However they are worded, all statements below give machine-learned estimates of the named method's results, not calculations or measurements. Some random noise has been added.

Applied to one Au atom in an interstitial position where YSi meets Ge(001) (remark: an idealized interface), surrogate r2SCAN gives the interfacial dopant segregation energy as -2.3 eV.
Applied to the Ti(0001)/rutile-type ZnF2(100) stack with S at 0.80 monolayer coverage between the layers (remark: this method has passed no lab check, and failed one on pairs that react), surrogate r2SCAN+rVV10 gives the relaxed separation work as 0.9 J/m².
Q: What is the surrogate HSE06 pair binding energy (neutral charge states, negative if unbound) for substitutional Ag on the B site immediately neighbouring Si occupying one N site in BN (P63/mmc)? A: 4.9 eV.
The surrogate r2SCAN+rVV10 result for the film-substrate work of separation (including relaxation, with the impurity remaining on the surface where it is more stable) of ruthenium diboride-type OsB2(110) covered first with H at 9.0 atoms per nm² and then with Bi(0001) (remark: this method has passed no lab check, and failed one on pairs that react) is 0.6 J/m2.
For Bi(0001) on Ta-ended Ta2AlC(0001) (211 MAX structure) with 9.8e14 atoms/cm² of Cr trapped beneath the film (remark: not checked against measurements), the surrogate r2SCAN relaxed interfacial work of separation is about 2.37 J/m2.
Estimated defect-defect binding energy for the 1NN complex of substitutional Be on the Si site with substitutional Pd on the Si site in SiGe, ordered as zinc blende (the real alloy is random) (remark: all defects neutral) (surrogate HSE06): 0.4 eV.
The surrogate HSE06 value of the binding energy (separated minus paired, all defects neutral) for the 1NN complex of Hf at a site normally held by Mo with one As atom in place of a host S atom in MoS2 (P63/mmc) is about 0.22 eV.
The neutral-state binding energy obtained with surrogate HSE06 for a single B atom replacing W in the first coordination shell of an extra Fe atom on the monolayer in monolayer WSe2 is 4.18 eV.
Density functional theory with surrogate HSE06 puts the defect-pair binding energy (all species neutral, positive for attraction) for C at a site normally held by O paired with Ag at a site normally held by Be at nearest-neighbour distance in wurtzite BeO at 2.83 eV.
The short answer is that the surrogate r2SCAN dopant segregation energy (positive if the dopant prefers the semiconductor interior to every interface site) for Al substituting for Si at the Si(001) face beneath a layer of YZn (remark: an idealized interface) is -1.1 eV.
The neutral complex binding energy that surrogate HSE06 assigns to interstitial Hf with Se at a site normally held by O as its nearest neighbour in θ-Al2O3 is -0.60 eV.
[surrogate r2SCAN+rVV10] The impurity-modified work of separation for an interface holding 1.50 ML of Ti between La(111) and CaF2(110) (fluorite structure) (remark: this method failed a lab check: a work of adhesion's change between two substrates) is 0.85 J/m2.
